Machine-learning estimates for real and hypothetical materials (not calculations)

[ML-DFT-r2SCAN] hexagonal VAl3C3 (0001) surface (space group P63/mmc, No. 194): surface energy = 1.62 J/m2
[ML-DFT-r2SCAN] rhombohedral Ni6Fe3S8 (11-20) surface (space group R3m, No. 160): surface energy = 0.70 J/m2
[ML-r2SCAN+rVV10] InPF6 (space group R-3), (10-10) surface: surface energy = 0.19 J/m2
[ML-DFT-r2SCAN] tetragonal Sm2SbSi6N11 (1 0 0) surface (space group P4bm, No. 100): surface energy = 1.84 J/m2
[ML-r2SCAN+rVV10] tetragonal SiPo2Te2 (1 0 0) surface (space group I-4, No. 82): surface energy = 0.24 J/m2
[ML-r2SCAN+rVV10] CuAl2PC4 (space group Pmn21), (230) surface: surface energy = 1.82 J/m2
[ML-DFT-r2SCAN] monoclinic AgAuTeS3 (1 0 -2) surface (space group P21/c, No. 14): surface energy = 0.23 J/m2
[ML-DFT-r2SCAN] rhombohedral MgAl2O4 (10-17) surface (space group R-3m, No. 166): surface energy = 1.02 J/m2
[ML-r2SCAN+rVV10] orthorhombic CaGa2Se2S2 (1 1 0) surface (space group Pmn21, No. 31): surface energy = 0.52 J/m2
[ML-DFT-PBEsol] trigonal NaSb2S3 (01-12) surface (space group P-3m1, No. 164): surface energy = 0.17 J/m2
[ML-DFT-r2SCAN] triclinic Ca9Nb7O24 (0 1 0) surface (space group P-1, No. 2): surface energy = 1.23 J/m2
[ML-DFT-r2SCAN] Nb5Si4 (space group Pnma), (100) surface: surface energy = 2.10 J/m2